{"compound": "CaTi2O5", "space_group": "Pbam", "system": "Sc on Ti's site, in the growth that favours it most", "method": "ML-r2SCAN with HSE06 band edges", "remark": "further charges may be stable", "formation energy ΔEf with the Fermi level at the center of the bandgap [eV]": 0.74}
{"compound": "Ir(111) on YF3(001) (β-YF3 structure)", "method": "ML-r2SCAN+rVV10", "remark": "this method failed a lab check", "interfacial work of separation [J/m²]": 0.69}
{"compound": "CsGaP₂", "space_group": "P2₁, #4", "system": "vacant phosphorus site", "method": "ML-DD-RSH-CAM", "remark": "further charges may be stable", "trap level Et − Ev (0/−) [eV]": 1.32}
{"compound": "monolayer PtS2 on VN(100)", "method": "ML-r2SCAN+rVV10 with HSE06 band edges", "remark": "this method failed a lab check", "electron Schottky barrier [eV]": 0.65}
{"compound": "spinel CdRh₂O₄", "method": "ML-PBE0", "electronic contribution to the dielectric constant": 5.84}
{"compound": "Hf(0001) in contact with TiAl-ended Ti₃AlN(001)", "method": "ML-r2SCAN+rVV10", "remark": "this method failed a lab check", "interfacial work of separation [J/m²]": 3.30}
{"compound": "CrFeC", "space_group": "Pna2₁, #33", "method": "ML-r2SCAN", "formation enthalpy [eV atom⁻¹]": 0.17}
{"compound": "PbNi7F16", "space_group": "P1", "method": "ML-r2SCAN+U", "formation enthalpy [eV atom⁻¹]": -2.27}
{"compound": "Zn(IO₃)₂", "space_group": "P2₁, #4", "method": "ML-r2SCAN", "static relative permittivity": 9.0}
{"compound": "Sr₂Ca₃Zn₃Sb₆As₄", "space_group": "P4₃2₁2, #96", "system": "vacant antimony site, growth conditions most conducive to defect formation", "method": "ML-r2SCAN+rVV10 with HSE06 band edges", "remark": "further charges may be stable", "formation energy ΔEf with the Fermi level at the center of the bandgap [eV]": 1.34}
{"compound": "PdAuTe₄", "space_group": "C2/m, #12", "method": "ML-r2SCAN+rVV10", "compression modulus [GPa]": 65}
{"compound": "β-Ga₁.₂₅Al₀.₇₅O₃/β-Ga₀.₅Al₁.₅O₃ interface, (−201) orientation, at the in-plane lattice constant of β-Al₀.₅Ga₁.₅O₃", "method": "an ML model of a dielectric-dependent hybrid with spin–orbit coupling", "remark": "this method failed a lab check", "conduction-band edge of β-Al₁.₅Ga₀.₅O₃ above that of β-Al₀.₇₅Ga₁.₂₅O₃ [eV]": 0.64}
{"compound": "Ti₂Ni₂Ir₂ZnAl(102) surface", "space_group": "P-4m2, #115", "method": "ML-r2SCAN", "E_ads(N) from r2SCAN [eV]": -1.43}
{"compound": "amorphous As29Te71", "method": "an ML model of a learned potential", "specific mass [g/cm3]": 5.58}
{"compound": "amorphous Si66Al34 oxynitride with 20% N", "method": "ML-r2SCAN+rVV10", "remark": "a learned potential made the glass", "energy of formation ΔEf [eV atom⁻¹]": -2.58}
{"compound": "Zr₃MnB₄", "space_group": "Pmm2, #25", "method": "ML-r2SCAN", "predicted VBM–CBM gap [eV]": 0.00}